{"formula": "SrZr3N4 (01-18) surface", "sg": "R-3m", "xc": "ML-RPBE", "energy of hydrogen adsorption with the revised Perdew–Burke–Ernzerhof (RPBE) functional [eV]": -0.31}
{"formula": "Zr2Rh2Hg (311) surface", "sg": "P4/mbm", "xc": "an ML model of the study of adsorption in HSE06+D4 (starting from r2SCAN's structures)", "E_ads(N) from HSE06+D4 [eV]": -1.50}
{"formula": "Ta4NNi (211) surface", "sg": "I422", "xc": "ML-r2SCAN meta-GGA", "r²SCAN adsorption energy of H [eV]": -1.19}
{"formula": "Sr2ZrSn2Ir3 (010) surface", "sg": "Cmmm", "xc": "ML-RPBE", "energy of hydrogen adsorption with the revised Perdew–Burke–Ernzerhof (RPBE) functional [eV]": -0.33}
{"formula": "RuIr2Zn9", "sg": "P63/mmc", "case": "(0001) surface", "xc": "ML-BEEF-vdW, on RPBE's structures", "BEEF-vdW-computed energy of adsorption for OH [eV]": -0.07}
{"formula": "SbSe2 (001) surface", "sg": "C2/m", "xc": "ML-RPBE", "energy of hydrogen adsorption with the revised Perdew–Burke–Ernzerhof (RPBE) functional [eV]": 0.76}
{"formula": "Fe3Pd", "sg": "P63/mmc", "case": "(0001) surface", "xc": "ML-RPBE", "energy of hydrogen adsorption with the revised Perdew–Burke–Ernzerhof (RPBE) functional [eV]": -0.48}
{"formula": "In19CuTeSe19 (210) surface", "sg": "P-43m", "xc": "ML-RPBE", "energy of chlorine adsorption with the revised Perdew–Burke–Ernzerhof (RPBE) functional [eV]": -0.62}
{"formula": "V2Co3Si (010) surface", "sg": "Cmmm", "xc": "ML-RPBE", "energy of hydrogen adsorption with the revised Perdew–Burke–Ernzerhof (RPBE) functional [eV]": -0.60}
{"formula": "Mg2Zr3Cu4O12 (110) surface", "sg": "P4mm", "xc": "ML-RPBE", "RPBE adsorption energy of CH3 [eV]": 0.10}
{"formula": "Cu6AlSi (102) surface", "sg": "P4/mmm", "xc": "an ML model of the study of adsorption in HSE06 (starting from r2SCAN's structures)", "energy of adsorption of CO from the Heyd–Scuseria–Ernzerhof (HSE06) functional [eV]": -0.68}
{"formula": "Sc3CrPt12 (105) surface", "sg": "P4/mmm", "xc": "ML-RPBE", "energy of sulfur adsorption with the revised Perdew–Burke–Ernzerhof (RPBE) functional [eV]": -1.90}
{"formula": "TiGe2Al5 (114) surface", "sg": "I4/mmm", "xc": "ML-r2SCAN meta-GGA", "r²SCAN adsorption energy of F [eV]": -1.55}
{"formula": "Rh3Cu4 (112) surface", "sg": "I4/mmm", "xc": "an ML model of the study of adsorption in HSE06 (starting from r2SCAN's structures)", "E_ads(H) from HSE06 [eV]": -0.68}
{"formula": "TaMo2C2 (131) surface", "sg": "C2/c", "xc": "ML-r2SCAN meta-GGA", "r²SCAN adsorption energy of OH [eV]": -1.39}
{"formula": "WP (210) surface", "sg": "Pnma", "xc": "ML-RPBE", "energy of hydrogen adsorption with the revised Perdew–Burke–Ernzerhof (RPBE) functional [eV]": -0.57}